Within ML-r2SCAN, the point defect Va_O⁰ in LiZnAl₄V₆O₁₆ (space group R3̄m) (O-rich) is found to have a defect formation energy of 5.8 eV. The point defect V_O⁰ in RbCrSnO₄ (space group Pm) (O-rich) was studied in ML-r2SCAN, where its defect formation energy equals 4.4 eV. Within ML-r2SCAN, the point defect V_O⁰ in Li₄HfO₄ (space group P1̄) (O-rich) is found to have a defect formation energy of 6.6 eV. Within ML-r2SCAN, a neutral Be vacancy in ZnBe2Se2S (space group Imm2) (Be-rich) is found to have a defect formation energy of 4.3 eV. A neutral Ru vacancy in RuIn2 (space group Pnnm) (Ru-rich) was studied in ML-r2SCAN, where its defect formation energy equals 0.8 eV. Within ML-HSE06, a neutral O vacancy in ZnGeO3 (space group P21/c) (O-rich) is found to have a defect formation energy of 3.7 eV. A neutral O vacancy in BaCoPaO5 (space group C2/c) (O-rich) was studied in ML-r2SCAN+U, where its defect formation energy equals 3.2 eV. Within ML-r2SCAN, the point defect V_O⁰ in FrTlO (space group C2/m) (O-rich) is found to have a defect formation energy of 3.5 eV. The point defect V_Se⁰ in Rb₂HfSe₃ (space group C2/m) (Se-rich) was studied in ML-r2SCAN+rVV10, where its defect formation energy equals 4.5 eV. The point defect V_O⁰ in LaGaTeO₆ (space group P3̄1c) (O-rich) was studied in ML-r2SCAN, where its defect formation energy equals 3.2 eV. A neutral Sn vacancy in Sc3SnN (space group Pm-3m) (Sn-rich) was studied in ML-r2SCAN, where its defect formation energy equals 3.9 eV. Within ML-r2SCAN, the point defect V_O⁰ in LaBi₃(BO₃)₄ (space group R32) (O-rich) is found to have a defect formation energy of 5.0 eV. Within ML-r2SCAN, the point defect V_N⁰ in Mg₄HfN₄ (space group P3̄m1) (N-rich) is found to have a defect formation energy of 3.1 eV. Within ML-r2SCAN, a neutral La vacancy in LaZn13 (space group Fm-3c) (La-rich) is found to have a defect formation energy of 3.6 eV. Within ML-r2SCAN, a neutral Ti vacancy in La2Ti3O9 (space group Pmmm) (Ti-rich) is found to have a defect formation energy of 13.5 eV. Within ML-r2SCAN, the point defect V_O⁰ in Pt₃WO₆ (space group R3̄) (O-rich) is found to have a defect formation energy of 3.2 eV. The point defect V_Cu⁰ in SrCu₂S₃ (space group Cmmm) (Cu-rich) was studied in ML-r2SCAN, where its defect formation energy equals 0.9 eV. Within ML-r2SCAN, the point defect V_Ge⁰ in Ga₄GeO₈ (space group C2/m) (Ge-rich) is found to have a defect formation energy of 11.4 eV. Within ML-r2SCAN, the point defect V_In⁰ in Pd₆In₂B (space group I4/m) (In-rich) is found to have a defect formation energy of 2.2 eV. Within ML-r2SCAN, the point defect V_N⁰ in Hf₅Zr₈C₆N₆ (space group R3̄m) (N-rich) is found to have a defect formation energy of 3.2 eV. The point defect V_Pt⁰ in LaPtAsO (space group P4/nmm) (Pt-rich) was studied in ML-r2SCAN, where its defect formation energy equals 0.7 eV. The point defect V_N⁰ in MnAm₂N₃ (space group Immm) (N-rich) was studied in ML-r2SCAN, where its defect formation energy equals 1.4 eV. The point defect V_Sb⁰ in AsSbS₃ (space group R3m) (Sb-rich) was studied in ML-r2SCAN+rVV10, where its defect formation energy equals 1.3 eV. The point defect V_At⁰ in Gd₇OsAt₁₂ (space group R3̄) (At-rich) was studied in ML-r2SCAN+rVV10, where its defect formation energy equals 2.7 eV.